| Formula | Space group | Theory | Remark | Estimated bandgap energy [eV] |
|---|---|---|---|---|
| silver cobalt sulfide (AgCoS₂) | P2₁/m | ML-HSE06 | - | 1.48 |
| barium terbium oxide (Ba₄Tb₆O₁₃) | Iba2 | ML-HSE06 | 4f levels left out | 4.10 |